Estimated by a model fitted to DFT

| formula | symmetry | case | method | remark | result |
|---|---|---|---|---|---|
| TiO2 | - | vacancy-mediated Te_O (V_O partner), q = 0, rutile | estimated r2SCAN | - | activation energy for migration 2.66 eV |
| wurtzite AlN | P63mc | Nb_Al-K_i complex | ML-HSE06 | - | energy lowering upon pairing, Nb_Al(0) + K_i(+1) → Nb_Al–K_i(+1) 0.46 eV |
| alpha-quartz SiO2 | P3221 | Hf substituting for Si paired with S on the O site | ML-predicted HSE06 | shallow levels aren't counted | E(+2/+1) − E_VBM 1.23 eV |
| rhombohedral LaAlO3 | R-3c | complex of Sb replacing an Al atom and an extra, interstitial O atom | ML-predicted HSE06 | - | binding energy of the pair in charge state 0 1.1 eV |
| bulk 2H-WS2 | - | first-neighbour pair formed by the Li_W substitutional defect and the Ta_W substitutional defect | estimated HSE06 | - | stabilization energy of the pair in Li_W(-1) + Ta_W(-1) → Li_W–Ta_W(-2) -0.18 eV |
| diamond cubic Si | Fd-3m | Pd on the Si sublattice paired with one Co atom in an interstitial position at nearest-neighbour distance | ML-predicted HSE06 | - | binding energy in the neutral charge state 1.2 eV |
| Si2N2O | Cmc21 | extra, interstitial chlorine atom beside cadmium substituting for silicon | ML-HSE06 | - | energy gain upon Cd_Si(-2) + Cl_i(+1) → Cd_Si–Cl_i(-1) 2.58 eV |
| monoclinic ZrO2 | P21/c | Hf_Zr substitutional defect immediately neighbouring one Se atom in place of a host O atom | estimated HSE06 | shallow levels aren't counted | ε(+4/+2) − E_V 0.91 eV |
| InGaZnO4 | P2/m | one Cd atom in place of a host Zn atom directly beside Li occupying one Ga site, an ordered alloy | ML-estimated HSE06 | - | binding energy of the pair in charge state +1 0.25 eV |
| β-Si3N4 | - | Li on Si's site next to P on Si's site | surrogate HSE06 | - | pair binding energy (Li_Si(-1) + P_Si(+1) → Li_Si–P_Si(0)) 1.31 eV |
| bixbyite In2O3 | - | Si_O-V_In complex | ML-predicted HSE06 | - | binding energy for Si_O(+5) + v_In(0) → Si_O–v_In(+5) 6.93 eV |
| molybdenite (MoS2) | P63/mmc | S_i defect next to Ga on the Mo sublattice | surrogate HSE06 | - | binding energy (positive if they attract) (Ga_Mo(-1) + S_i(0) → Ga_Mo–S_i(-1)) 1.88 eV |
| monoclinic HfO2 | P21/c | 1NN complex of N at a site normally held by O with As occupying one O site | estimated HSE06 | - | binding energy with pair and constituents neutral 2.22 eV |
| Hf0.5Zr0.5O2 in hafnia's polar orthorhombic form, with Hf and Zr in alternate (001) planes | - | sodium at a hafnium site next to substitutional titanium on the zirconium sublattice | ML-HSE06 | shallow levels aren't counted | -3/-4 charge-state transition energy above the VBM 4.44 eV |
| diamond | - | O_C substitutional defect paired with Ag occupying one C site at nearest-neighbour distance | ML-estimated HSE06 | - | binding energy (attraction positive) for Ag_C(-3) + O_C(0) → Ag_C–O_C(-3) 4.73 eV |
| cubic ZnSe | - | C on Se's site next to a vacancy of Se | surrogate HSE06 | - | binding energy, neutral complex from neutral partners 2.8 eV |
| zinc-blende ZnS | - | Cu replacing a Zn atom next to Nb substituting for Zn | estimated HSE06 | shallow levels aren't counted | transition level above valence band (0/-1) 2.93 eV |
| zinc-blende GaAs | - | Se on As's site next to Sn on Ga's site | ML-HSE06 | - | binding energy when E_F lies at the valence band's top -0.48 eV |
| cubic BN | - | Be_B with a neighbouring V_B in charge state -4 | estimated HSE06 | - | migration enthalpy 2.96 eV |
| α-GaN | - | complex of the V_N defect and a single Ga interstitial at nearest-neighbour separation | ML-predicted HSE06 | shallow levels aren't counted | transition level above valence band (0/-1) 3.17 eV |
| cubic BAs | - | Si occupying one B site and Re substituting for B side by side | ML-estimated HSE06 | shallow levels aren't counted | thermodynamic charge transition level (+2/+1) from the valence band 0.72 eV |
| bulk 2H-WSe2 | - | empty W lattice site and the Al_W substitutional defect on neighbouring sites | estimated HSE06 | shallow levels aren't counted | transition level below conduction band (0/-1) 1.02 eV |
| germanium | - | Se(Ge) diffusing via V(Ge) in charge state -2 | ML-r2SCAN | - | migration barrier 1.27 eV |
| beta-SiC | - | F_Si-Sc_C pair | estimated HSE06 | - | energy lowering upon pairing, F_Si(+1) + Sc_C(+1) → F_Si–Sc_C(+2) 3.27 eV |
| wurtzite ZnO | - | substitutional Cl on the O site and substitutional In on the Zn site side by side | surrogate HSE06 | - | binding energy evaluated at the valence band's top -0.79 eV |
| β-Ga2O3 | C2/m | vacant Ga site adjacent to the N_i defect | surrogate HSE06 | shallow levels aren't counted | position of the +1/0 level above the VBM 1.58 eV |
| periclase (MgO) | - | substitutional In on the Mg site as a nearest neighbour of Ge substituting for Mg | ML-predicted HSE06 | - | pair binding energy (Ge_Mg(-1) + In_Mg(0) → Ge_Mg–In_Mg(-1)) 0.97 eV |
| corundum (Al2O3) | - | Ag_Al-F_i complex | ML-HSE06 | shallow levels aren't counted | location of ε(-2/-3) above the valence band edge 2.99 eV |
| SrTiO3 | - | +3 state of O-site F with an adjacent O vacancy, tetragonal | ML-predicted HSE06 | - | kinetic barrier to long-range diffusion 0.68 eV |
| quartz-type GeO2 | - | carbon interstitial paired with interstitial hydrogen | surrogate HSE06 | - | association energy for C_i(0) + H_i(-1) → C_i–H_i(-1) 2.87 eV |
| zinc-blende SiGe | F-43m | Al_Ge-As_Ge complex, an ordered alloy | estimated HSE06 | - | binding energy when E_F lies at the conduction band's bottom 0.34 eV |